| Compound | Symmetry | Case | Theory | Median τ of heat-carrying phonons [ps] |
|---|---|---|---|---|
| Nd8Ge4S5O15 | P-6m2, No. 187 | at 300 K | ML-r2SCAN | 7.3 |
| Fr2Cs3In5I15 | Aea2, No. 41 | at 300 K | ML-r2SCAN+U+rVV10 | 5.0 |
| CsGd2Cu7Mo3S16 | F-43m, No. 216 | at 300 K | ML-r2SCAN+rVV10 | 14.5 |
| AgSc5Se8 | F-43m, No. 216 | at 300 K | ML-r2SCAN | 24.8 |
| OsAs4 | P21/c, No. 14 | at 300 K | ML-r2SCAN | 30.5 |
| Ag2ZnGeTe4 | P32 | at 300 K | ML-r2SCAN+rVV10 | 25.9 |
| Mg5Te4S | Pnma, No. 62 | at 300 K | ML-r2SCAN | 25.4 |
| KBiO2 | R-3m, No. 166 | at 300 K | ML-r2SCAN | 4.7 |
| KYbSiS4 | P21 | at 300 K | ML-r2SCAN | 10.1 |
| MnCr2Cu2Si2S9 | C2/c, No. 15 | at 300 K | ML-r2SCAN | 30.2 |
| Hf2MgMnBe4HgF22 | P-31c, No. 163 | at 300 K | ML-r2SCAN | 4.3 |
| CdBeTe2 | Pmc21, No. 26 | at 300 K | ML-r2SCAN+rVV10 | 58 |
| SrTi2F10 | C2/c, No. 15 | at 300 K | ML-r2SCAN | 1.20 |
| Ba2AgAs | R-3m, No. 166 | at 300 K | ML-r2SCAN+rVV10 | 6.1 |
| CaAl2Ge2Bi4S13 | P4mm | at 300 K | ML-r2SCAN | 12.0 |
| CoMnAl2O6 | R3, No. 146 | at 300 K | ML-r2SCAN+U | 12.6 |